To the reader: each result here is what a machine-learned model estimates the named functional would give, not a calculation or measurement. Some random noise has been added.

In the case of Ti on the Mo sublattice and As occupying one Mo site on neighbouring sites in bulk 2H-MoS2, the pair binding energy (energy of the isolated neutral defects minus that of the neutral pair) from ML-HSE06 is 0.4 eV.
Estimated neutral-pair binding energy (positive when the pair is more stable than its separate neutral parts) for In0.5Ga0.5As, with In and Ga in alternate (001) planes (the real alloy is mostly random) containing W on the Ga sublattice and substitutional Si on the As site as nearest neighbours (ML-HSE06): about 0.5 eV.
With exchange and correlation described by ML-HSE06, the binding energy (separated minus paired, all defects neutral) for a complex of Ti at a site normally held by Ge and Nb occupying one Ge site at nearest-neighbour separation in Ge (Fd-3m) is 0.14 eV.
With the ML-HSE06 functional, the neutral complex binding energy for the Ta_i defect immediately neighbouring Bi occupying one As site in In0.5Ga0.5As, with In and Ga in alternate (001) planes (the real alloy is mostly random) works out to 0.2 eV.
Entry for the BGaV complex in germanium (remark: all defects neutral): ML-HSE06 cumulative binding energy = 0.52 eV.
Turning to an overlayer of NiAl(110) on ThO2(111) (fluorite structure) with 1/3 ML of Mg at the buried interface (remark: this method failed a lab check: a work of adhesion's change between two substrates), the ML-r2SCAN+rVV10 work of separation after relaxation amounts to 1.5 J/m².
Q: What is the ML-HSE06 binding energy of the added interstitial for the defect in germanium made by adding interstitial vanadium to a complex of one vacancy and three Si on adjoining lattice sites (remark: all defects neutral)? A: about 3.46 eV.
ML-r2SCAN predicts the work of adhesion (energy per area to part the interface into relaxed surfaces, leaving the impurity where the energy is lower) for the Au(111)-on-Re-ended rhenium diboride-type ReB2(0001) interface carrying B at a coverage of 1/4 ML (remark: not checked against measurements) to be about 2.8 J/m².
System: Pb(001) bonded to WSi2(110) (molybdenum disilicide structure) with Cl at an areal density of 11.3 nm^-2 in between (remark: not checked against measurements); functional: ML-r2SCAN; relaxed separation work (lower of the values for leaving the impurity on the film or on the substrate): 0.77 J/m².
Method: ML-r2SCAN+rVV10; property: work of separation after relaxation; structure: the CuPd(110)/LaAlO3(10-14) (rhombohedral perovskite structure) stack with an amount of N equivalent to 0.67 ML between the layers (remark: this method failed a lab check: a work of adhesion's change between two substrates); value: about 0.48 J/m2.
When an extra Zr atom between lattice sites at the PtAl2/Ge(001) interface (remark: an idealized interface) is treated with ML-r2SCAN, the dopant segregation energy (best interface site relative to the semiconductor interior, negative if the interface is preferred) is about -2.8 eV.
ML-HSE06 predicts the association energy (energy released on pairing, with all species neutral) for the first-neighbour pair formed by one C atom in place of a host O atom and Mn at an interstitial site in SnO2 (P42/mnm) to be 4.26 eV.
Result for an extra S atom between lattice sites where Sr5Ge3 meets Ge(110) (remark: an idealized interface), ML-r2SCAN level, dopant segregation energy: about -3.69 eV.
In ML-r2SCAN, the relaxed work of adhesion associated with the Cr(110)/anti-CdI2-type Ta2C(0001) interface after the addition of 3.3 P atoms per square nanometre (remark: not checked against measurements) is about 4.0 J/m2.
Evaluating the dopant segregation energy for a single Pt interstitial at the plane of contact between Yb (fcc) and SiGe(110) (remark: an idealized interface) with ML-r2SCAN gives -3.3 eV.
According to ML-r2SCAN+rVV10, the work of adhesion (energy per area to part the interface into relaxed surfaces, leaving the impurity where the energy is lower) for Ni2Si(100) (Co2Si structure) covered first with 1.67 ML of Ti and then with Ba(110) (remark: this method has passed no lab check, and failed one on pairs that react) equals about 1.6 J/m².
